Compound	Space group	System	Theory	Result
Ac4AsS3	C2/m	-	ML-vdW-DF3-opt2	energy of formation -2.05 eV/atom
tetragonal SrCu₄As₃ (strontium copper arsenide)	P4/mmm	(1 0 2) slab	ML-RPBE	adsorption energy of OOH by RPBE 3.02 eV